Surrogate-model predictions

[ML-r²SCAN+rVV10] Ag (001) in contact with CaWO4 (112) (remark: this method failed a lab check: a work of adhesion's change between two substrates): work of separation = 0.62 J/m²
[ML-r²SCAN+rVV10] MoC (11-20) [P-6m2]/TaTe2 (20-1) [C2/m] junction: work of separation = 1.17 J/m²
[ML-r²SCAN+rVV10] Fm-3m Ag(110) on P21/m In6S7(100) (remark: this method failed a lab check: work of separation): work of separation = 1.2 J/m²
[ML-r²SCAN+rVV10] Pb (111) in contact with RhSi (001) (remark: this method has passed no lab check, and failed one on pairs that react): work of separation = 1.45 J/m²
[ML-r²SCAN+rVV10] Ca3SnO (110) [Pm-3m]/InSb (110) [F-43m] junction: work of separation = 1.3 J/m²
[ML-r²SCAN+rVV10] CaCrO4 (100) [I4_1/amd]/CaCN2 (11-20) [R-3m] junction: work of separation = 0.64 J/m²
[ML-r²SCAN+rVV10] Pb (001) in contact with NaF (110) (remark: this method failed a lab check: a work of adhesion's change between two substrates): work of separation = 0.31 J/m²
[ML-r²SCAN+rVV10] IrO2 (101) [P4_2/mnm]/InPS4 (100) [I-4] junction (remark: this method failed a lab check: work of separation): work of separation = 0.99 J/m²